formula  theory  result
Pnma YF3(010) on P2/c ScTaO4(010)  ML-r2SCAN+rVV10 with HSE06 band edges  VBO (YF₃ − ScTaO₄) -2.57 eV
film of trigonal MgBr₂ (0001) on tetragonal Ga₂AsP (100) [zincblende (110)], lattice match 2  ML-r2SCAN+rVV10 with HSE06 band edges  VBO (MgBr₂ − Ga₂AsP) -2.74 eV
film of tetragonal CuGaS₂ (101) on anti-K2NiF4-type Ca₄Bi₂O (001)  ML-r2SCAN+rVV10 with HSE06 band edges  VBO (CuGaS₂ − Ca₄Bi₂O) -1.56 eV
film of tetragonal SnF₄ (001) on cubic SiGe (110)  ML-r2SCAN+rVV10 with HSE06 band edges  VBO (SnF₄ − SiGe) -5.19 eV
film of orthorhombic Sb₂S₃ (100) on tetragonal HgCdTe₂ (112) [zincblende (110)]  ML-r2SCAN+rVV10 with HSE06 band edges  VBO (Sb₂S₃ − HgCdTe₂) -0.85 eV
film of cubic HfO₂ (111) on cubic AlP (110)  ML-r2SCAN+rVV10 with HSE06 band edges  VBO (HfO₂ − AlP) -2.46 eV
P-4m2 InGaP2(100) [zincblende (110)] on R-3c RhF3(01-12)  ML-r2SCAN+rVV10 with HSE06 band edges  VBO (InGaP₂ − RhF₃) 1.37 eV
film of hexagonal CdS (0001)A on CrVO4-type InVO₄ (010)  ML-r2SCAN+rVV10 with HSE06 band edges  VBO (CdS − InVO₄) 1.79 eV
film of orthorhombic La₃TaO₇ (001) on hexagonal WSe₂ (0001)  ML-r2SCAN+rVV10 with HSE06 band edges  VBO (La₃TaO₇ − WSe₂) -0.99 eV
Fm-3m AgBr(100) on C2221 Y3TaO7(110)  ML-r2SCAN+rVV10 with HSE06 band edges  VBO (AgBr − Y₃TaO₇) 1.44 eV
film of γ-Sr₂GeSe₄ (100) on cubic CaS (100), lattice match 2  ML-r2SCAN+rVV10 with HSE06 band edges  VBO (Sr₂GeSe₄ − CaS) 0.04 eV
film of cubic Ba₂MgWO₆ (110) on orthorhombic MgB₄ (001)  ML-r2SCAN+rVV10 with HSE06 band edges  VBO (Ba₂MgWO₆ − MgB₄) -3.99 eV